Estimates, from a fitted model

ML-estimated electrical resistivity [μΩ cm]:
GdOs2P2: 79
Nd11Pd4Ge6: 186
TaOs: 26.6
SrNb2P2: 76
cubic Pd0.6W0.4 (space group Im-3m, cubic): 24.6
Mn4AlO3: 225
B4Rh: 56
Y4S3: 67
Cu3Si: 9.0
Fe3NiC: 111
Rh2NBa2Tm: 80
Nb0.94Ti0.06CoSb: 141
CeIn3Ag: 43.3
NdAl2Pt3: 29.1
CeGa3Ni: 57
TaIr5 (space group F-43m): 19.4
Cs2Pr3O2: 100
Pr3Cu29Si4O10: 43.9
NbGeAs: 313
Pr4NdAgGe2: 202
Zr4Ni2O: 255
CoTe1.593Se0.177: 115
SrMn2Sn9 (space group P6/mmm): 148
K0.95Ni1.302Co0.558Se2: 224
CeTeMo4: 70
Nb3P: 110
ZrVMn: 95
Hf2Nd: 80
WPtGe: 259
SrEu(FeAs)4: 323
Sc3Bi3P: 71
RbCu2S2: 112